MgTiRhGa (space group I-42d) by ML-r²SCAN (remark: without LO-TO splitting) -> highest-frequency Γ mode without LO–TO splitting 328 cm^-1
Ta3W (space group Fm-3m) by ML-r²SCAN (remark: without LO-TO splitting) -> highest-frequency Γ mode without LO–TO splitting 174 cm^-1
tetragonal Ca2Sc2Si2S (space group I4/mmm) by ML-r²SCAN (remark: without LO-TO splitting) -> highest-frequency Γ mode without LO–TO splitting 440 cm^-1
monoclinic AgSbF6 (space group P21) by ML-r²SCAN (remark: without LO-TO splitting) -> highest-frequency Γ mode without LO–TO splitting 650 cm^-1
PdEr2Se4O16 (space group P-1) by ML-r2SCAN+rVV10 (remark: without LO-TO splitting) -> highest-frequency Γ mode without LO–TO splitting 993 cm^-1
triclinic lithium strontium iridium oxide LiSr2IrO6 (space group P1) by ML-r²SCAN (remark: without LO-TO splitting) -> highest-frequency Γ mode without LO–TO splitting 757 cm^-1
tetragonal ZrZn2SnW3S3O24 (space group I41md) by ML-HSE (remark: without LO-TO splitting) -> highest-frequency Γ mode without LO–TO splitting 1246 cm^-1
tetragonal strontium zirconium oxide Sr3Zr2O7 (space group I4/mmm) by ML-r²SCAN (remark: without LO-TO splitting) -> highest-frequency Γ mode without LO–TO splitting 722 cm^-1